{"compound": "YSc2Ga3", "space_group": "Imma", "method": "ML-r2SCAN meta-GGA", "ħω_p (intraband, unscreened) [eV]": 3.6}
{"compound": "AlZnCu2", "space_group": "Fm-3m", "method": "ML-r2SCAN meta-GGA", "ħω_p (intraband, unscreened) [eV]": 8.5}
{"compound": "Ga3InLa4", "space_group": "Pmm2", "method": "ML-r2SCAN meta-GGA", "ħω_p (intraband, unscreened) [eV]": 2.2}
{"compound": "Pt6SiSc2", "space_group": "P-62m", "method": "ML-r2SCAN meta-GGA", "ħω_p (intraband, unscreened) [eV]": 3.5}
{"compound": "Ag2Ga14Zn9Y7O3", "space_group": "P-4m2", "method": "ML-r2SCAN meta-GGA", "ħω_p (intraband, unscreened) [eV]": 3.7}
{"compound": "AuAgIrLa2", "space_group": "P4/nmm", "method": "ML-r2SCAN meta-GGA", "ħω_p (intraband, unscreened) [eV]": 3.6}
{"compound": "Pd8CeAs4", "space_group": "I4/m", "method": "ML-r2SCAN meta-GGA", "ħω_p (intraband, unscreened) [eV]": 3.0}
{"compound": "AuPd2Nb", "space_group": "R-3m", "method": "ML-r2SCAN meta-GGA", "ħω_p (intraband, unscreened) [eV]": 5.3}
{"compound": "PtPbNi2", "space_group": "P4/mmm", "method": "ML-r2SCAN meta-GGA", "ħω_p (intraband, unscreened) [eV]": 2.6}
{"compound": "Au5PdSc4Se5", "space_group": "R-3m", "method": "ML-r2SCAN meta-GGA", "ħω_p (intraband, unscreened) [eV]": 2.6}
{"compound": "Sn8Ni14Hf3Sr14", "space_group": "C2/c", "method": "ML-r2SCAN meta-GGA", "ħω_p (intraband, unscreened) [eV]": 1.5}
{"compound": "Mn5MoSn4", "space_group": "P4/mmm", "method": "ML-r2SCAN meta-GGA", "ħω_p (intraband, unscreened) [eV]": 3.8}
{"compound": "AgSrTe2", "space_group": "P4/nmm", "method": "ML-r2SCAN+rVV10", "ħω_p (intraband, unscreened) [eV]": 4.3}
{"compound": "Al2RhRu", "space_group": "P4/mmm", "method": "ML-r2SCAN meta-GGA", "ħω_p (intraband, unscreened) [eV]": 6.1}
{"compound": "Zr3Pd4Th2", "space_group": "Cmce", "method": "ML-r2SCAN meta-GGA", "ħω_p (intraband, unscreened) [eV]": 2.3}
{"compound": "PbPdNd2", "space_group": "P2_1/m", "method": "ML-r2SCAN meta-GGA", "ħω_p (intraband, unscreened) [eV]": 2.2}
{"compound": "IrSc4Yb", "space_group": "Pmma", "method": "ML-r2SCAN meta-GGA", "ħω_p (intraband, unscreened) [eV]": 1.6}
{"compound": "hexagonal Laves phase Os2La", "method": "ML-r2SCAN meta-GGA", "ħω_p (intraband, unscreened) [eV]": 3.7}
{"compound": "In3Ba2", "space_group": "Immm", "method": "ML-r2SCAN meta-GGA", "ħω_p (intraband, unscreened) [eV]": 2.9}
{"compound": "Ba2LaO3", "space_group": "C2/m", "method": "ML-r2SCAN+rVV10", "ħω_p (intraband, unscreened) [eV]": 3.7}
{"compound": "Pt5Ni6Co", "space_group": "Immm", "method": "ML-r2SCAN meta-GGA", "ħω_p (intraband, unscreened) [eV]": 5.9}
{"compound": "Ru2Ti3Y", "space_group": "P4/mmm", "method": "ML-r2SCAN meta-GGA", "ħω_p (intraband, unscreened) [eV]": 3.1}
{"compound": "Ir4RhAg5", "space_group": "P4/mmm", "method": "ML-r2SCAN meta-GGA", "ħω_p (intraband, unscreened) [eV]": 5.9}
{"compound": "BaRhSi2", "space_group": "Cmcm", "method": "ML-r2SCAN meta-GGA", "ħω_p (intraband, unscreened) [eV]": 4.1}
{"compound": "ReRuIr2", "space_group": "Cmcm", "method": "ML-r2SCAN meta-GGA", "ħω_p (intraband, unscreened) [eV]": 6.1}
{"compound": "Hf2MoIn", "space_group": "P4/mmm", "method": "ML-r2SCAN meta-GGA", "ħω_p (intraband, unscreened) [eV]": 4.1}
{"compound": "Ba2Ni2Bi3", "space_group": "Cmcm", "method": "ML-r2SCAN+rVV10", "ħω_p (intraband, unscreened) [eV]": 2.3}
{"compound": "Y3Si2As8Pd13Pt2", "space_group": "I-4", "method": "ML-r2SCAN meta-GGA", "ħω_p (intraband, unscreened) [eV]": 2.6}
{"compound": "LaSiMn2Al4", "space_group": "R-3m", "method": "ML-r2SCAN meta-GGA", "ħω_p (intraband, unscreened) [eV]": 3.1}
{"compound": "LaGaMg", "space_group": "P63/mmc", "method": "ML-r2SCAN meta-GGA", "ħω_p (intraband, unscreened) [eV]": 2.3}
{"compound": "Nb3TaTm3Y6Ca6", "space_group": "R-3", "method": "ML-r2SCAN meta-GGA", "ħω_p (intraband, unscreened) [eV]": 1.8}
{"compound": "Mg8Au2CuIn4", "space_group": "P-1", "method": "ML-r2SCAN+rVV10", "ħω_p (intraband, unscreened) [eV]": 5.9}